| crystal | symmetry | case | method | result |
|---|---|---|---|---|
| CrMn2GaN (chromium manganese gallium nitride) | P4/mmm | (110)-oriented surface | an ML model of the study of adsorption in HSE06+D4 (starting from r2SCAN's structures) | adsorption energy of O by HSE06+D4 -0.7 eV |
| intermetallic Co2AlPb | C2/m | (20-1)-oriented surface | ML-RPBE | adsorption energy of CH3 by RPBE 1.0 eV |
| intermetallic TiVBi | P4/nmm | (001)-oriented surface | an ML model of the study of adsorption in HSE06+D4 (starting from r2SCAN's structures) | adsorption energy of N by HSE06+D4 1.0 eV |
| CaRh3 | P63/mmc | (0001) surface | ML-r2SCAN | adsorption energy of NH3 by r2SCAN -1.0 eV |
| Se3CuAl3Si2 | P-62m | (11-21)-oriented surface | ML-RPBE | adsorption energy of CO by RPBE -0.5 eV |
| H2Hf3O10 | C2/c | (110)-oriented surface | an ML model of the study of adsorption in HSE06+D4 (starting from r2SCAN's structures) | adsorption energy of CO by HSE06+D4 -0.9 eV |
| HfNbO4 (hafnium niobium oxide) | P21/c | (10-1)-oriented surface | ML-RPBE | adsorption energy of N by RPBE -0.3 eV |
| NaNbO3 (sodium niobium oxide) | R3m | (02-21)-oriented surface | ML-r2SCAN | adsorption energy of CH3 by r2SCAN 1.0 eV |
| ZnAlAsSe | R3m | (11-20) surface | an ML model of the study of adsorption in HSE06 (starting from r2SCAN's structures) | adsorption energy of H by HSE06 0.7 eV |
| AgPbSbTe3 | Imm2 | (121)-oriented surface | ML-r2SCAN | adsorption energy of H by r2SCAN 0.6 eV |
| HfBe4In2Si2Ni6 | P3m1 | (0001)-oriented surface | ML-RPBE | adsorption energy of H by RPBE -0.2 eV |
| PbCuPdSe3 (lead copper palladium selenide) | Imm2 | (100)-oriented surface | an ML model of the study of adsorption in HSE06+D4 (starting from r2SCAN's structures) | adsorption energy of S by HSE06+D4 0.2 eV |
| intermetallic CsAu3In6 | P-3m1 | (10-10)-oriented surface | ML-RPBE | adsorption energy of OH by RPBE -0.4 eV |
| CdTiO3 (cadmium titanium oxide) | R-3 | (0001)-oriented surface | an ML model of the study of adsorption in HSE06 (starting from r2SCAN's structures) | adsorption energy of H by HSE06 0.4 eV |
| intermetallic FePd3 | Pm-3m | (211)-oriented surface | ML-RPBE | adsorption energy of H by RPBE -0.3 eV |
| V3W2Cr | Cmmm | (130) surface | an ML model of the study of adsorption in HSE06+D4 (starting from r2SCAN's structures) | adsorption energy of O by HSE06+D4 -2.7 eV |
| SmTiGe (samarium titanium germanide) | I4/mmm | (116)-oriented surface | ML-RPBE | adsorption energy of H by RPBE -0.9 eV |
| intermetallic LaNi | Pm-3m | (100)-oriented surface | ML-RPBE | adsorption energy of OH by RPBE -1.6 eV |
| intermetallic Ir2NbAl | Fm-3m | (331)-oriented surface | ML-RPBE | adsorption energy of C by RPBE 2.2 eV |
| Nd2Zn5Ge3 (neodymium zinc germanide) | Amm2 | (140)-oriented surface | an ML model of the study of adsorption in HSE06+D4 (starting from r2SCAN's structures) | adsorption energy of H by HSE06+D4 -0.5 eV |
| Nd4GeTe3 | I4/mmm | (411) surface | ML-r2SCAN | adsorption energy of H by r2SCAN 0.0 eV |
| VMnB (vanadium manganese boride) | P3m1 | (01-11)-oriented surface | ML-RPBE | adsorption energy of C by RPBE 1.1 eV |
| chalcopyrite CdSiP2 | - | (110)-oriented surface | an ML model of the study of adsorption in HSE06+D4 (starting from r2SCAN's structures) | adsorption energy of CO by HSE06+D4 -0.5 eV |
| Fe4Ni15Sb (iron nickel antimonide) | P4/mmm | (001)-oriented surface | an ML model of the study of adsorption in HSE06+D4 (starting from r2SCAN's structures) | adsorption energy of S by HSE06+D4 -2.1 eV |